Surrogate-model predictions

Task: estimate the estimated r2SCAN+rVV10 result for the tetragonal ZrAl3 (001)/B2 NdZn (110) interface.
Answer: work of separation 2.3 J/m²

Q: What does estimated r2SCAN+rVV10 give for I4/mcm Ta2Si(101) on Fm-3m Co2MnSi(211)?
A: The work of separation is 4.2 J/m².

Q: What does estimated r2SCAN+rVV10 give for P4mm BaTiO3(100) on Pnma SrZnO2(001)?
A: The work of separation is 1.9 J/m².

Task: estimate the estimated r2SCAN+rVV10 result for the B35 CoSn (0001)/chalcopyrite CuInTe2 (001) interface (remark: this method failed a lab check: work of separation).
Answer: work of separation 1.9 J/m²

Task: estimate the estimated r2SCAN+rVV10 result for Os (0001) on a B-terminated ZrB2 (0001) (aluminium diboride type) substrate (remark: this method has passed no lab check, and failed one on pairs that react).
Answer: work of separation 5.4 J/m²

Q: What does estimated r2SCAN+rVV10 give for the hexagonal MoC (10-10)/tetragonal Hf5Te4 (100) interface?
A: The work of separation is 1.6 J/m².

Q: What does estimated r2SCAN+rVV10 give for the C15 PrPt2 (100)/L12 NbRh3 (100) interface?
A: The work of separation is 4.2 J/m².

Q: What does estimated r2SCAN+rVV10 give for the orthorhombic HfTe5 (021)/body-centered cubic Ta (110) interface?
A: The work of separation is 2.3 J/m².

Q: What does estimated r2SCAN+rVV10 give for R3m GeTe(11-20) on P-3m1 MgI2(0001)?
A: The work of separation is 0.2 J/m².

Q: What does estimated r2SCAN+rVV10 give for the hexagonal K3P (0001)/monoclinic Ca3V2O8 (201) interface?
A: The work of separation is 0.5 J/m².

Q: What does estimated r2SCAN+rVV10 give for the hexagonal TiSe (10-10)/tetragonal CaO2 (001) interface (remark: this method failed a lab check: work of separation)?
A: The work of separation is 0.4 J/m².

Q: What does estimated r2SCAN+rVV10 give for the cubic TiN (100)/MgCu2-type ZrW2 (100) interface?
A: The work of separation is 2.7 J/m².

Q: What does estimated r2SCAN+rVV10 give for P4/mbm Nb3B2(111) on P6/mmm AlB2(10-11)?
A: The work of separation is 4.1 J/m².

Task: estimate the estimated r2SCAN+rVV10 result for the hexagonal WN (0001)/trigonal Ti3O (10-10) interface.
Answer: work of separation 5.2 J/m²

Task: estimate the estimated r2SCAN+rVV10 result for the tetragonal Y2BiO2 (001)/B3 BeTe (100) interface (remark: this method failed a lab check: work of separation).
Answer: work of separation 1.8 J/m²

Q: What does estimated r2SCAN+rVV10 give for the cubic Nb3Sn (100)/cubic BaS (100) interface (remark: this method failed a lab check: work of separation)?
A: The work of separation is 1 J/m².

Q: What does estimated r2SCAN+rVV10 give for R-3 Mo3Te4(10-11) on P212121 ZnO2H2(001) (remark: this method failed a lab check: work of separation)?
A: The work of separation is 0.8 J/m².

Task: estimate the estimated r2SCAN+rVV10 result for Ce (111) on a SiC (11−20) (4H structure) substrate (remark: this method failed its lab check).
Answer: work of separation 3.2 J/m²

Task: estimate the estimated r2SCAN+rVV10 result for P6/mmm LaGa2(10-11) on Pm-3m HoRh(110).
Answer: work of separation 2.2 J/m²

Task: estimate the estimated r2SCAN+rVV10 result for the hexagonal K3Bi (0001)/orthorhombic InBr (010) interface.
Answer: work of separation 0.5 J/m²

Q: What does estimated r2SCAN+rVV10 give for the orthorhombic FeB (001)/tetragonal Mn2Au (110) interface?
A: The work of separation is 3.1 J/m².

Q: What does estimated r2SCAN+rVV10 give for the cubic Fe (110)/trigonal SiO2 (10-10) interface (remark: this method failed a lab check: work of separation)?
A: The work of separation is 2.7 J/m².

Task: estimate the estimated r2SCAN+rVV10 result for the orthorhombic Ni2Si (100)/MoSi2-type OsAl2 (001) interface (remark: this method failed a lab check: work of separation).
Answer: work of separation 4.2 J/m²

Q: What does estimated r2SCAN+rVV10 give for Sb (0001) on a N-terminated Ta2N (0001) (ε-Fe2N type) substrate (remark: this method has passed no lab check, and failed one on pairs that react)?
A: The work of separation is 0.4 J/m².